{"compound": "R-3m RbLaO2(0001) on I-42d CuGaSe2(101)", "method": "ML-r2SCAN+rVV10 with HSE06 band edges", "valence band offset (RbLaO2 relative to CuGaSe2) [eV]": 0.7}